# Properties predicted by machine learning (not calculations)

| crystal | symmetry | system | functional | remark | result |
|---|---|---|---|---|---|
| Mo2O4(As2O7) | Pnma | - | ML-r2SCAN | - | mean electron mass 3 electron masses |
| amorphous GeAsSe (atomic ratio Ge:As:Se = 54:21:25) | - | - | ML-r2SCAN+D3 | a learned potential made the glass | formation energy 0.0 eV/atom |
| amorphous PSeS (atomic ratio P:Se:S = 59:32:9) | - | - | ML-r2SCAN+rVV10 | a learned potential made the glass | Young's modulus 18 GPa |
| YMnCo4 | F-43m | (100) surface | ML-r2SCAN+rVV10 | - | work function 3.9 eV |
| hexagonal SnInCa | No. 194 | - | ML-r2SCAN | - | energy of formation -0.5 eV per atom |
| CdS0.5Se0.5/InP on MgS(001) | - | - | ML-HSE06+SOC | this method failed a lab check | electron barrier from the first layer into the second 0.4 eV |
| PbHf0.75Ti0.25O3/Ba0.5Pb0.5ZrO3 on LaInO3(001) | - | - | an ML model of a dielectric-dependent hybrid+SOC | this method failed a lab check | electron barrier from the first layer into the second 0.8 eV |
| tetragonal CuNaKAsS4 | No. 82 | - | ML-r2SCAN+rVV10 | - | mean electron mass 0.9 electron masses |